Machine-learning estimates

With ML-r2SCAN, we obtain for BaScPd2 [P-3m1] an interband imaginary permittivity ε″ at 2 eV of 10.6. Calculations on Ti₅KBi₂ [I4/mcm] with ML-r2SCAN yield an interband imaginary permittivity ε″ at 2 eV of 15.2. With ML-r2SCAN, we obtain for YRh6Zn6 [Immm] an interband imaginary permittivity ε″ at 2 eV of 20.2. Calculations on Sc12Ni6Al [Im-3] with ML-r²SCAN+rVV10 yield an interband imaginary permittivity ε″ at 2 eV of 19.1. Calculations on PtCu₅Zn₆ [Cmmm] with ML-r2SCAN yield an interband imaginary permittivity ε″ at 2 eV of 3.34. Calculations on V6TaSi [Pm-3] with ML-r2SCAN yield an interband imaginary permittivity ε″ at 2 eV of 27.7. Calculations on Sr2Sb6Pd8Ru3Pt2 [R3m] with ML-r2SCAN yield an interband imaginary permittivity ε″ at 2 eV of 17.6. Calculations on Pd₄AuAs [C2/m] with ML-r2SCAN yield an interband imaginary permittivity ε″ at 2 eV of 18.3.